A fitted model's guesses for real and hypothetical materials:

ML-r2SCAN+rVV10 gives BaFe4S10Ta2 [No. 72] an effective hole mass of 6.3 mₑ. ML-r²SCAN gives CaO5Pd2 [No. 15] an effective hole mass of 2.90 mₑ. ML-r²SCAN predicts that Ti3Ni4Bi2Sb2 [I-42m] has an effective hole mass of 0.91 mₑ. ML-r2SCAN+rVV10 gives Rb(NH3)2Br [C2/c] an effective hole mass of 5.5 mₑ.